Crystal; Symmetry; Method; Result
Tl₂As₈O₂₁; C2/m; ML-r2SCAN meta-GGA; hole effective mass 3.7 m_e
C₉H₁₅FBi₂O₃; P2₁; ML-r2SCAN+rVV10; hole effective mass 3.6 m_e
Ca₂UO₂(PO₄)₂; C2/m; ML-r2SCAN meta-GGA; hole effective mass 4.9 m_e
K₃Ho(PO₄)₂; P2₁/m; ML-r2SCAN meta-GGA; hole effective mass 10.0 m_e
LiTiGa₃GeRuO₁₁; P2₁/c; ML-r2SCAN meta-GGA; hole effective mass 6.2 m_e
La7Ta3Se18; P1; ML-r2SCAN meta-GGA; hole effective mass 1.12 m_e
Ca2FeAlO5; Pnma; ML-r2SCAN+U; hole effective mass 1.39 m_e
AgTa₃O₈; P2₁/c; ML-r2SCAN meta-GGA; hole effective mass 6.7 m_e
Rb₂KInF₆; Fm3̄m; ML-r2SCAN meta-GGA; hole effective mass 6.3 m_e
Rb₃Sm₄Al₃Te₆Pt₉O₄₈; Pmm2; ML-r2SCAN meta-GGA; hole effective mass 5.0 m_e
Cs₃K₃Zn₂O₅; Cm; ML-r2SCAN meta-GGA; hole effective mass 14.8 m_e
HgNiGe₂O₆; C2/c; ML-r2SCAN+U; hole effective mass 5.4 m_e
ordered MgTe₀.₇₅Se₀.₂₅; P4̄3m; ML-r2SCAN+rVV10; hole effective mass 1.09 m_e
C₂H₁₂FFeN₆O₈Se₂; C2/c; ML-r2SCAN+rVV10; hole effective mass 11.7 m_e
B₈H₂₅C₁₀N₅Cl₆O₄; Pm; ML-r2SCAN+rVV10; hole effective mass 7.8 m_e
Ag₆Ge₂O₇; C2/m; ML-r2SCAN meta-GGA; hole effective mass 2.15 m_e
Al₂GeS₄; Cccm; ML-r2SCAN meta-GGA; hole effective mass 0.67 m_e
Rb₇NaUTi₄Br₂₄; P3̄1c; ML-r2SCAN+U+rVV10; hole effective mass 10.8 m_e
N₁₅H₁₂O₂S; P1; ML-r2SCAN+rVV10; hole effective mass 16.8 m_e
MgCO₃·3H₂O nesquehonite; -; ML-r2SCAN+rVV10; hole effective mass 14.5 m_e
BaAg₄S₃; P4/mmm; ML-r2SCAN+rVV10; hole effective mass 0.67 m_e
Be₃Si₂SnP₄₂; Pnma; ML-r2SCAN meta-GGA; hole effective mass 1.82 m_e
KNa₂Mn₂F₇; Pmmm; ML-r2SCAN+U; hole effective mass 13.5 m_e
Br₂O₅; P6₃/mmc; ML-r2SCAN+rVV10; hole effective mass 1.97 m_e
C₁₀H₁₇O₂AsS; C2; ML-r2SCAN+rVV10; hole effective mass 8.8 m_e
Bi₆O₈S; R3̄; ML-r2SCAN meta-GGA; hole effective mass 2.57 m_e
Rb4Cl3F; Cmmm; ML-r2SCAN+rVV10; hole effective mass 4.9 m_e
C₆Li₆AgAsO₂; P2₁/c; ML-r2SCAN+rVV10; hole effective mass 0.76 m_e
Ca2HgBr6; P21/m; ML-r2SCAN+rVV10; hole effective mass 2.30 m_e
RbPrCl4; P4/nbm; ML-r2SCAN+rVV10, without spin-orbit coupling, averaged at 300 K, over all directions; mean hole effective mass mh* 3.4 m_e
Rb₂PaUS₆; Fm3̄m; ML-r2SCAN+rVV10; hole effective mass 0.67 m_e
ZnIn₂F₄; P2₁/m; ML-r2SCAN+rVV10; hole effective mass 0.56 m_e